# Surrogate-model predictions (not first-principles results)

compound, space group, method, E_f [eV atom⁻¹]
monoclinic In8GaAs6P3, P2/m, ML-r2SCAN, -0.33
trigonal Ba3CaPa2O9, P-3m1, ML-r2SCAN, -3.55
monoclinic Na6AlAs3, P2_1/c, ML-r2SCAN+rVV10, -0.60
orthorhombic Be2GaCuP2N6, Cmcm, ML-r2SCAN, -0.68